ML-r2SCAN+rVV10 predicts that silver(111) on top of molybdenum disilicide-type molybdenum disilicide (001) (remark: this method failed a lab check) has a work of separation of 2.24 J/m².

ML-r2SCAN+rVV10 predicts that Pt<sub>3</sub>Sn(111) on top of fluorite-type nickel disilicide (111) (remark: this method failed a lab check) has a work of separation of 2.94 J/m².

ML-r2SCAN+rVV10 predicts that Sn(100) on MoC(10−11) (tungsten carbide structure) (remark: this method failed a lab check) has a work of separation of 2.31 J/m².

ML-r2SCAN+rVV10 predicts that cerium(001) on top of WC-ended ζ-Fe2N-type ditungsten carbide (110) (remark: this method failed a lab check) has a work of separation of 3.96 J/m².

ML-r2SCAN+rVV10 predicts that lead(001) on top of orthorhombic perovskite-type sodium tantalate (010) (remark: this method failed a lab check) has a work of separation of 0.33 J/m².

ML-r2SCAN+rVV10 gives yttrium(0001) on top of K2NiF4-type strontium orthotitanate (001) (remark: this method failed a lab check) a work of separation of 1.59 J/m².

ML-r2SCAN+rVV10 predicts that copper(001) on top of zirconia(−111) (baddeleyite type) (remark: this method failed a lab check) has a work of separation of 1.10 J/m².

ML-r2SCAN+rVV10 predicts that potassium(110) on top of WC-ended ζ-Fe2N-type ditungsten carbide (110) (remark: this method failed a lab check) has a work of separation of 1.30 J/m².